Sn₀.₅₇Mg₀.₂₄Ga₀.₁In₀.₀₉Ox glass; ML-r²SCAN (remark: a learned potential made the glass); zero-frequency dielectric constant: 13.8
Al₀.₃₁₂₅In₀.₆₈₇₅As/Hg₀.₃₁₂₅Zn₀.₅₆₂₅Cd₀.₁₂₅S₀.₁₂₅Se₀.₈₇₅ interface, coherently strained to (001)-oriented GaSb; ML-HSE06 + SOC (remark: this method failed a lab check); conduction band discontinuity ΔEc (positive if higher in the second layer): -0.21 eV
hexagonal Cr₂AlC (0001) with an orthorhombic TlF (100) overlayer; ML-r²SCAN+rVV10 (remark: this method failed a lab check); W_sep: 1.31 J/m²
cubic Ca₃Al₂Si₃Se₁₂ [Ia3̄d]; ML-r²SCAN; static εr: 12.0
tetragonal intermetallic Y₄Ni₃Ga₁₆ [P4/mmm]; ML-r²SCAN; unscreened plasma frequency: 3.51 eV
orthorhombic intermetallic NbZn₁₆ [Cmcm], neutral zinc vacancy, Zn-rich; ML-r²SCAN; formation enthalpy: 0.33 eV
monoclinic La₂YB₁₀O₁₉ [C2]; ML-GGA-PBEsol; static εr: 9.2
monoclinic Na₄MnTeO₆ [C2]; ML-HSE; estimated band gap Eg: 2.71 eV
Pm-3m TiRu(100) on P42/mnm SnO2(110); ML-r²SCAN+rVV10 (remark: this method failed a lab check); W_sep: 3.61 J/m²
YCa6Mg2 [C2/m]; ML-r²SCAN; E_f: 0.01 eV/atom
monoclinic TlSr₂SbO₆ [P2₁/c]; ML-r²SCAN; CBM effective mass: 0.34 m₀
Sc3Nb3SiB7 [C2/c], (31-2) surface; ML-r²SCAN; work function Φ: 3.94 eV
orthorhombic gallium vanadate (GaVO₄) [Pnna]; ML-DD-r²SCANH with spin-orbit coupling; estimated band gap Eg: 4.35 eV
tetragonal hafnium magnesium gold antimonide HfMg₂Au₄Sb₄ [I4̄2m]; ML-r²SCAN; shear modulus G: 29.2 GPa
cubic manganese aluminum (MnAl) [Pm3̄m], neutral aluminum vacancy, Al-rich; ML-r²SCAN; formation enthalpy: 2.25 eV
orthorhombic calcium iron scandium oxide CaFeScO₄ [Pmc2₁]; ML-HSE; electronic part of the relative permittivity (εel): 4.45
rhombohedral In₈Te₇Rh₈SeO₄₈ [R32]; ML-r²SCAN; static εr: 13.8
tetragonal intermetallic Cs₄Pb₈Sn(110) surface [I4mm]; ML-r²SCAN+rVV10; surface formation energy: 0.26 J/m²
Ag2SiO3 [Aem2], (100) surface; an ML model of the study of adsorption in HSE06+D4 (starting from r²SCAN's structures); H₂O adsorption energy (HSE06+D4): -0.87 eV
In0.9375Al0.0625As0.8125Sb0.1875/In0.3125Al0.6875As on InAs(001); ML-HSE06 + SOC (remark: this method failed a lab check); valence band discontinuity ΔEv (positive if higher in the first layer): 0.29 eV
hexagonal yttrium indium carbide Y₂InC [P6₃/mmc]; ML-HSE; estimated band gap Eg: 0.00 eV
KNbO₃/YAlO₃ interface, coherently strained to (001)-oriented CaTiO₃; an ML model of a dielectric-dependent hybrid + SOC (remark: this method failed a lab check); conduction band discontinuity ΔEc (positive if higher in the second layer): 3.95 eV
tetragonal intermetallic LuIn(100) surface [P4/mmm]; ML-r²SCAN; work function Φ: 3.91 eV
Pna21 LiB3O5(210) on P213 ZrOS(100); ML-r²SCAN+rVV10 with HSE06 band edges; valence band discontinuity ΔEv (positive if higher in the film): -2.58 eV
crystalline Cr₃Be/amorphous ZrO₂ gate stack; ML-r²SCAN (remark: a learned potential made the glass); rigid work of separation: 3.36 J/m²
monoclinic La₆Mg₁₅Se₅O₉ [C2/m]; ML-GGA-PBEsol; estimated band gap Eg: 0.00 eV
tetragonal intermetallic Au₂TlBi₂(100) surface [P4/nmm]; ML-r²SCAN; surface formation energy: 0.37 J/m²
tetragonal intermetallic Zr₅VRu₄ [P4/mmm]; ML-r²SCAN; unscreened plasma frequency: 2.94 eV
amorphous Ge52Y32Ta16 oxide; ML-HSE (remark: a learned potential made the glass); estimated bandgap with tail states: 4.90 eV
monoclinic intermetallic Cu₈Zn₃ [C2/m]; ML-r²SCAN+rVV10; shear modulus G: 49 GPa
cubic tantalum rhodium germanide TaRhGe [F4̄3m], for T = 300 K; ML-r²SCAN; phonon thermal conductivity of the isotopically pure crystal: 32.2 W/m-K
trigonal rubidium cadmium gallium telluride RbCdGaTe₃(0001) surface [P3̄m1]; ML-r²SCAN+rVV10; work function Φ: 2.90 eV